Calculated results with some random noise added

When the carbon–sulfur complex (C_O–S_O) in m-HfO₂ is calculated with approximate HSE (remark: C_O–S_O(+4) may not be converged; a level of C_O–S_O may be missing), the binding energy of the complex (energy released on pairing) for C_O⁴⁺ + S_O⁰ ⇌ (C_O–S_O)⁴⁺ is 1.39 eV.
We ran approximate HSE on Al on Si's site next to Zr on Si's site in alpha-quartz SiO2 [P3221] (remark: the host may rearrange around Al_Si–Zr_Si(+1)) and found that its binding energy of the complex (energy released on pairing) for Fermi energy at the valence band edge is 0.12 eV.
When the aluminum–tin complex (Al_Zn–Sn_Ga) in InGaZnO₄ [P2/m] (an ordered alloy) is calculated with approximate HSE, the binding energy of the complex (energy released on pairing) for Al_Zn⁺ + Sn_Ga⁺ ⇌ (Al_Zn–Sn_Ga)²⁺ is -0.22 eV.